Machine-learning estimates, not calculations

We ran estimated r2SCAN+rVV10 on a cubic HoTl(111)/hexagonal HfB<sub>2</sub>(0001) junction and found that its separation work is 3.75 J/m2. When a hexagonal TiSe(10-10)/monoclinic Ag<sub>2</sub>SiS<sub>3</sub>(001) junction is calculated with estimated r2SCAN+rVV10 (remark: this method failed a lab check: work of separation), the separation work is 0.63 J/m2. We ran estimated r2SCAN+rVV10 on a cubic Sc<sub>2</sub>O<sub>3</sub>(110)/rhombohedral NaHF<sub>2</sub>(01-12) junction and found that its separation work is 1.25 J/m2. When a monoclinic Ti<sub>8</sub>Se<sub>3</sub>(001)/monoclinic ZrTe<sub>3</sub>(001) junction is calculated with estimated r2SCAN+rVV10, the separation work is 1.81 J/m2. We ran estimated r2SCAN+rVV10 on Fm-3m Co(111) on Pm-3m LuPd(110) and found that its separation work is 3.12 J/m2. We ran estimated r2SCAN+rVV10 on a tetragonal ThOSe(001)/rhombohedral CuInO<sub>2</sub>(11-20) junction and found that its separation work is 0.6 J/m2. When a rhombohedral CsICl<sub>2</sub>(11-20)/rhombohedral RbYS<sub>2</sub>(0001) junction is calculated with estimated r2SCAN+rVV10, the separation work is 0.21 J/m2. When an orthorhombic MoP<sub>2</sub>(021)/hexagonal Mg(0001) junction is calculated with estimated r2SCAN+rVV10, the separation work is 1.9 J/m2.